Compound, Space group, System, Functional, CO adsorption energy (r2SCAN) [eV]
La2SbTe3, No. 115, (201) slab, ML-r2SCAN, -0.58